NbC(100) contact to α-In<sub>2</sub>Se<sub>3</sub> monolayer (octahedral In down)
functional: ML-r2SCAN+rVV10 with HSE06 band edges
remark: this method failed a lab check
n-SBH: -0.53 eV

TiMo2B6 (R-3m)
functional: ML-r2SCAN+rVV10
estimated E<sub>g</sub>: 0.00 eV